formula, space group, method, mean phonon frequency [cm-1]
Pd3SbSePo3, Cm, ML-DFT-r2SCAN, 105
AlCa3Cs3H12, P2/m, ML-DFT-r2SCAN, 593
Mg3Cs4Cl10, I4/mmm, ML-r²SCAN+U+rVV10, 142
PdAs2S4, C2/c, ML-r²SCAN+rVV10, 210
TiCa2O4, Pc, ML-DFT-r2SCAN, 345
ZnFeVP4O14, P1, ML-r²SCAN+U, 503
Sr2CoAl3O8, P21, ML-r²SCAN+U, 402
BiAsSe3, C2/m, ML-DFT-r2SCAN, 112
GaScRb2Se4, P-6m2, ML-r²SCAN+rVV10, 132
bismuthyl nitrate (BiO(NO3)), Ibca, ML-DFT-r2SCAN, 464
PbRbIO6, P6_322, ML-DFT-r2SCAN, 343
SnHfGe, P-62m, ML-DFT-r2SCAN, 126
CuMn2Sb, Imm2, ML-DFT-r2SCAN, 139
Zn3K5BS7, P6_322, ML-DFT-r2SCAN, 202
Cr3Cd2YS8, R-3m, ML-DFT-r2SCAN, 221
PdNiBaO4, Imma, ML-r²SCAN+U, 330
C15 Rh2Eu, -, ML-DFT-r2SCAN, 119
CrNaK2O4, I-4, ML-r²SCAN+U, 301
NaLaCoWO6, P21, ML-r²SCAN+U, 324
Sn6Co6Mn, P6/mmm, ML-DFT-r2SCAN, 154
Na10B14O25Cl2, F23, ML-DFT-r2SCAN, 564
Ba2Cs2S3, C2/c, ML-r²SCAN+rVV10, 113
Hg2MgF6, P4_2/mnm, ML-DFT-r2SCAN, 225
DyAl2PBr6, P2/c, ML-r²SCAN+rVV10, 167
RaNiNpO6, C2, ML-r²SCAN+U, 315
Ca3Ga3NbSi2O14, P-1, ML-DFT-r2SCAN, 406
HfNiY2O6, P2_1/c, ML-r²SCAN+U, 327
BiTlCs2S3, P-1, ML-r²SCAN+rVV10, 112
CsNiNpO6, C2, ML-r²SCAN+U, 329
sodium orthothiostannate (Na4SnS4), P-42_1c, ML-DFT-r2SCAN, 177
GeSeS3, C222_1, ML-r²SCAN+rVV10, 213
ZrMnLa2O6, P2_1/c, ML-r²SCAN+U, 287